Q: What does ML-r²SCAN+rVV10 give for the single-layer MoSSe (S side down)/TaC(100) interface?
A: The unrelaxed work of separation is 0.82 J/m².